Estimates for ideal, clean interfaces

1. P4/nmm InBi(001) deposited on Pnma MoGe₂(101): surrogate r2SCAN+rVV10 work of separation W_sep 1.33 J/m2
2. Pm3̄m ScAl₃(110) deposited on Fm3̄m NaBr(100): surrogate r2SCAN+rVV10 (remark: this method failed a lab check: work of separation) work of separation W_sep 0.4 J/m2
3. P6̄m2 WC(101̄0) deposited on Pmmn Cu₃Sn(001): surrogate r2SCAN+rVV10 work of separation W_sep 2.25 J/m2
4. Im3̄m W(110) deposited on Cmcm FeAl₆(100): surrogate r2SCAN+rVV10 work of separation W_sep 4.24 J/m2
5. C2/c SrSiO₃(101̄) deposited on C2/c SrGeO₃(101̄): surrogate r2SCAN+rVV10 work of separation W_sep 1.2 J/m2
6. P4/mbm V₃B₂(201) deposited on I4̄2d ZnSnAs₂(110): surrogate r2SCAN+rVV10 (remark: this method failed a lab check: work of separation) work of separation W_sep 2.46 J/m2
7. Pm3̄m YPd₃(100) deposited on Fd3̄m SrPd₂(111): surrogate r2SCAN+rVV10 work of separation W_sep 2.33 J/m2
8. P6/mmm NbB₂(101̄1) deposited on P4mm PbTiO₃(100): surrogate r2SCAN+rVV10 (remark: this method failed a lab check: work of separation) work of separation W_sep 1.59 J/m2
9. Pm3̄m MgAu(110) deposited on P6₃/mcm Sc₅Si₃(0001): surrogate r2SCAN+rVV10 work of separation W_sep 2.13 J/m2
10. Fm-3m Ag(100) on Fd-3m LiZn(100): surrogate r2SCAN+rVV10 work of separation W_sep 1.79 J/m2
11. Mg(0001) on corundum-type In₂O₃(112̄0): surrogate r2SCAN+rVV10 (remark: this method failed a lab check: a work of adhesion's change between two substrates) work of separation W_sep 2.15 J/m2
12. Immm CsS(011) deposited on I4̄2d CdSnAs₂(110): surrogate r2SCAN+rVV10 work of separation W_sep 0.39 J/m2
13. Ibam Ti₆Ge₅(011) deposited on I4/mmm VNi₃(112): surrogate r2SCAN+rVV10 work of separation W_sep 3.84 J/m2
14. P6₃/mmc Ti₃Al(0001) deposited on R3̄m Bi₃Se₄(0001): surrogate r2SCAN+rVV10 work of separation W_sep 2.79 J/m2
15. R3̄m NaScO₂(0001) deposited on Pnma CaTiO₃(001): surrogate r2SCAN+rVV10 work of separation W_sep 0.67 J/m2
16. Cmcm Pd₃S(001) deposited on Pnma TiSi(110): surrogate r2SCAN+rVV10 work of separation W_sep 3.39 J/m2
17. I4/mmm Pt₂Si(112) deposited on F4̄3m LiZnP(110): surrogate r2SCAN+rVV10 (remark: this method failed a lab check: work of separation) work of separation W_sep 1.92 J/m2
18. Cmcm ZrGe₂(001) deposited on Im3̄m Mo(111): surrogate r2SCAN+rVV10 work of separation W_sep 3.32 J/m2
19. P6₃/mmc Re(0001) deposited on P2₁3 RuSi(100): surrogate r2SCAN+rVV10 (remark: this method failed a lab check: work of separation) work of separation W_sep 4.66 J/m2
20. Pm3̄m CoGa(110) deposited on Pa3̄ PdAs₂(110): surrogate r2SCAN+rVV10 work of separation W_sep 1.97 J/m2
21. Fm3̄m DyH₂(111) deposited on Fm3̄m TaC(100): surrogate r2SCAN+rVV10 work of separation W_sep 2.07 J/m2
22. Fm-3m Au(100) on P-31c Ti3O(10-10): surrogate r2SCAN+rVV10 work of separation W_sep 3.69 J/m2
23. P6₃/mmc La(0001) deposited on Im3̄m Ra(110): surrogate r2SCAN+rVV10 work of separation W_sep 0.96 J/m2
24. Fm3̄m Ca(110) deposited on C2/m Ni₃Sn₄(100): surrogate r2SCAN+rVV10 work of separation W_sep 2.18 J/m2